ML estimates for possibly hypothetical materials:

Q: What does ML-r²SCAN with HSE06 band edges give for V_O in rubidium tungstate (C2/m, #12) (defect formation energy minimized over growth conditions) (remark: further charges may be stable)?
A: The defect formation energy with EF halfway between the VBM and CBM is 1.22 eV.

Task: estimate the ML-r²SCAN+rVV10 with HSE06 band edges result for Te_i in phosphorus pentoxide (Pnma, #62) (defect formation energy minimized over growth conditions) (remark: further charges may be stable).
Answer: defect formation energy with EF halfway between the VBM and CBM 3.98 eV

Q: What does ML-r²SCAN+rVV10 with HSE06 band edges give for Sn_V in VSiSe3 (R-3, #148) (defect formation energy minimized over growth conditions) (remark: further charges may be stable)?
A: The defect formation energy with EF halfway between the VBM and CBM is 0.96 eV.

Task: estimate the ML model of the study of a defect (r²SCAN, against HSE06's band edges, with one trapped carrier's self-interaction removed) result for Si_i in Ta3Bi7O18 (P1, #1) (remark: further charges may be stable).
Answer: ΔEf of the defect at midgap under optimal growth conditions for its formation 1.57 eV

Q: What does ML-r²SCAN with HSE06 band edges give for P_Si in Ge3SiO8 (P3221, #154) (defect formation energy minimized over growth conditions) (remark: further charges may be stable)?
A: The defect formation energy with EF halfway between the VBM and CBM is -0.65 eV.

Task: estimate the ML-r²SCAN with HSE06 band edges result for V_Si in SiPSe4S (P1, #1) (defect formation energy minimized over growth conditions) (remark: further charges may be stable).
Answer: defect formation energy with EF halfway between the VBM and CBM 1.24 eV

Task: estimate the ML model of the study of a defect (r²SCAN, against HSE06's band edges) result for F_O in strontium titanate (P4mm, #99) (remark: further charges may be stable).
Answer: ΔEf of the defect at midgap under optimal growth conditions for its formation -1.64 eV

Q: What does ML-r²SCAN+rVV10 with HSE06 band edges give for Ho on Th's site in ThNI (P4/nmm) (in the growth that favours it most) (remark: further charges may be stable)?
A: The defect formation energy with EF halfway between the VBM and CBM is 0.32 eV.